Estimated by a model fitted to DFT

Calculations on the F_i defect adjacent to one P atom in place of a host Hf atom in polar orthorhombic HfO2 with ML-HSE06 (remark: shallow levels aren't counted) yield a thermodynamic charge transition level (+1/0) from the valence band of 0.99 eV.